Formula	Space group	Theory	Static dielectric constant
TcRuO4	P-42_1m	ML-r²SCAN+U and HSE06	20.4
NbSr2RbCsAsO8	Pnma	ML-DFT-r2SCAN	11.2
Sn2Cd3Hf4O15	C2	ML-DFT-r2SCAN	19.4
Ba2GdMoO6	C2/m	ML-r²SCAN+U and HSE06	37.8
K3Zn2MnF9	P4/mmm	ML-r²SCAN+U and HSE06	10.5
Ag3LaP2S8	C2/c	ML-r²SCAN and r²SCAN+rVV10	10.2
Bi2Mg3Te2S4	R-3m	ML-r²SCAN and r²SCAN+rVV10	32.7
Ba4In2Te2Se5	P4/mbm	ML-HSEsol	13.8
GdLaS3	Pnma	ML-r²SCAN, with HSE06's ε∞	20.5
Mn6As4Au6S15	R3	ML-DFT-r2SCAN	13.1
Ru3CaSr5H18	Imm2	ML-DFT-r2SCAN	12.8
BaTl2P4O12	I-4	ML-r²SCANh	10.8
WNbKO6	P-42_1m	ML-DFT-r2SCAN	67
Bi2W2SeO12	P212121	ML-DFT-HSE06	21.1
C16H14ClNO	P2_1	ML-DFT-r2SCAN	3.83
NiLa2BaO5	I4/mcm	ML-DFT-r2SCAN	33.2
CaCO5	P1	ML-r²SCAN+U+rVV10 and HSE06	5.30
RhRuSr2O6	C2/m	ML-PBEsol+U	33.7
BeSiP2	I-42d	ML-r²SCANh	9.3
Mn2VO3(AsO4)	Cm	ML-r²SCAN+U and HSE06	11.3
Cs3GeTeS3	C2/m	ML-r²SCAN and r²SCAN+rVV10	6.9
LiH4IO6·H2O	P-1	ML-r²SCAN and r²SCAN+rVV10	6.10
Mn2CuCaO6	C2/m	ML-DFT-r2SCAN	12.0
WPdSrO6	P312	ML-DFT-r2SCAN	15.4